Machine-learning estimates for real and hypothetical materials (not simulated directly)

| compound | symmetry | method | DOS at the Fermi level [per eV per atom] |
|---|---|---|---|
| Fe4Ba16H3O | R3 | ML-r2SCAN meta-GGA | 0.64 |
| NaSi3AgB | P6/mmm | ML-r2SCAN meta-GGA | 0.194 |
| lanthanum platinum arsenide (La2PtAs) | Cmcm | ML-r2SCAN+rVV10 | 0.61 |
| YbAl4Si3Ni8 | P2/m | ML-DFT (PBEsol) | 0.584 |